Predictions of a model fitted to DFT for real and hypothetical materials:

Formula, Theory, Remark, ΦBn [eV]
Mo2C(101) contact on cubic GeTe(111), ML-r2SCAN+rVV10 with HSE06 band edges, this method failed a lab check, 0.22
"Ta2AlC(0001) contact on AlN(11-20), fit 4", ML-r2SCAN+rVV10 with HSE06 band edges, this method failed a lab check, 2.25
I4/mcm Ta2Si(112) on P-62m CaP(10-10), ML-r2SCAN+rVV10 with HSE06 band edges, this method failed a lab check, 0.25
Fm-3m YB12(111) on I-42d ZnGeAs2(100), ML-r2SCAN+rVV10 with HSE06 band edges, this method failed a lab check, 0.80
"Pt(100) contact on MgSiAs2(100), fit 4", ML-r2SCAN+rVV10 with HSE06 band edges, this method failed a lab check, 1.05
δ-NbN(100) contact on MoO3(100), ML-r2SCAN+rVV10 with HSE06 band edges, this method failed a lab check, 0.24
Fm-3m Pt(100) on P4/nmm LaCuOSe(101), ML-r2SCAN+rVV10 with HSE06 band edges, this method failed a lab check, 1.97
V3B4(001) contact on BaCu2O2(100), ML-r2SCAN+rVV10 with HSE06 band edges, this method failed a lab check, 0.33
fcc Co(111) contact on BiGaO3(001), ML-r2SCAN+rVV10 with HSE06 band edges, this method failed a lab check, 0.85
AlB2(0001) contact on KBr(100), ML-r2SCAN+rVV10 with HSE06 band edges, this method failed a lab check, 3.82
MnGa(001) contact on HoNiAs(110) (F-43m), ML-r2SCAN+rVV10 with HSE06 band edges, this method failed a lab check; 4f levels left out, 0.25
P6/mmm ScB2(10-11) on P63/m Si3N4(10-10), ML-r2SCAN+rVV10 with HSE06 band edges, this method failed a lab check, 3.26
RuB2(110) contact on ZnO(10-10), ML-r2SCAN+rVV10 with HSE06 band edges, this method failed a lab check, -0.02
SrMg(111) contact on SrTiO3(100), ML-r2SCAN+rVV10 with HSE06 band edges, this method failed a lab check, 0.06
NbAs(101) contact on AlInP2(112) [zincblende (110)], ML-r2SCAN+rVV10 with HSE06 band edges, this method failed a lab check, 0.91
TaIr3(100) contact on MgS(100), ML-r2SCAN+rVV10 with HSE06 band edges, this method failed a lab check, 0.75